Estimates for ideal, clean interfaces

When Pm-3m LiTl(111) on Pm-3m Sc3InN(111) is calculated with ML-predicted r2SCAN+rVV10, the work of interfacial separation is 1.78 J m⁻². We ran ML-predicted r2SCAN+rVV10 on the orthorhombic Ru₂Si(010)/orthorhombic LiB₃O₅(100) interface (remark: this method failed a lab check: work of separation) and found that its work of interfacial separation is 0.79 J m⁻². When R-3m Ca2PI(10-14) on I-42d ZnSnSb2(110) is calculated with ML-predicted r2SCAN+rVV10, the work of interfacial separation is 0.61 J m⁻². When the orthorhombic SrSn(010)/hexagonal Tm(10-10) interface is calculated with ML-predicted r2SCAN+rVV10, the work of interfacial separation is 1.18 J m⁻².